These calculated values have been blurred a little, so none is exact.

The approximate DFT (r2SCAN) functional places the E(0/2−) - E_VBM for a complex of Mg on the Si site and B on the Si site in β-trisilicon tetranitride at 0.01 eV.
Based on approximate hybrid DFT (HSE06), the E(+/−) - E_VBM for a complex of Si on the Hf site and F on the O site in hafnium zirconate (Pc, ordered alloy structure) is estimated at 5.33 eV.
If you need the acceptor ionization energy (0/−) for a complex of a vacancy on the Si sublattice and Sn on the Si site in alpha-quartz silicon(IV) oxide (P3221) (remark: Sn_Si–v_Si(0) may not be converged; Sn_Si–v_Si(-1) can rearrange into a lower defect; Sn_Si–v_Si can rearrange into a lower defect), approximate hybrid DFT (HSE06) gives 2.7 eV.
For a complex of Zr on the Ga site and N on the O site in beta-gallia, we find the approximate PBE0 E(2+/+) - E_VBM to be 1.90 eV.
The value we adopt for the approximate PBE0 E(−/2−) - E_VBM of a complex of a vacancy on the O sublattice and Sc on the Hf site in hafnium zirconate (Pc, ordered alloy structure) is about 6.11 eV.
Estimated E(3+/2+) - E_VBM for a complex of N on the O site and N on the O site in hexagonal lanthanum(III) oxide (remark: a level of N_O–N_O may be missing) (approximate DFT (r2SCAN)): 1.80 eV.
The approximate PBE0 data give the E(3+/+) - E_VBM for a complex of Hf on the Zr site and Cl on the O site in monoclinic zirconium oxide (P21/c) (remark: Cl_O–Hf_Zr(+3) has rearranged away from the named sites; the host may rearrange around Cl_O–Hf_Zr(+3)) as 1.2 eV.
In this work, the E(2−/3−) - E_VBM for Be on Al's site next to a vacancy of Al in wurtzite AlN (P63mc) (remark: Be_Al–v_Al can rearrange into a lower defect) at the approximate hybrid DFT (HSE06) level is 2.7 eV.
For F on O's site next to F on O's site in α-quartz SiO2 (P3221), the E(0/2−) - E_VBM at the approximate hybrid DFT (HSE06) level of theory is 7.0 eV.
Property: E(5+/3+) - E_VBM; system: a complex of W on the Hf site and N on the O site in hafnium zirconate (Pc, ordered alloy structure) (remark: N_O–W_Hf(+5) may not be converged; a level of N_O–W_Hf may be missing); approximate hybrid DFT (HSE06) value: about 0.65 eV.
In this work, the E(2−/3−) - E_VBM for a complex of a native O interstitial and Nb on the Zr site in monoclinic zirconium oxide (remark: Nb_Zr–O_i(-3) is lower with its parts further apart; the host may rearrange around Nb_Zr–O_i(-3)) at the approximate DFT (r2SCAN) level is about 3.90 eV.
Modelling a silicon–oxygen divacancy in zircon-type hafnium(IV) silicate (remark: the host may rearrange around v_O–v_Si(+1); v_O–v_Si can rearrange into a lower defect) with approximate hybrid DFT (HSE06), one finds that the E(+/2−) - E_VBM is about 2.59 eV.
Density functional theory with approximate hybrid DFT (HSE06) puts the E(−/2−) - E_VBM for a complex of Na on the Zn site and Ag on the Zn site in B4 zinc monoxide at 1.5 eV.
The approximate PBE0 number for the acceptor ionization energy (0/−) of a complex of a vacancy on the Si sublattice and an O-on-N antisite defect in sinoite (disilicon dinitride oxide) (remark: O_N–v_Si can rearrange into a lower defect) is about 2.46 eV.
With the approximate PBE0 functional, the E(+/0) - E_VBM for a complex of Ti on the Hf site and P on the Si site in zircon-type hafnium(IV) silicate works out to 3.7 eV.
For Ba on Hf's site next to Ta on Hf's site in monoclinic HfO2 (P21/c) (remark: the host may rearrange around Ba_Hf–Ta_Hf(+1)), we find the approximate hybrid DFT (HSE06) E(+/−) - E_VBM to be 2.02 eV.
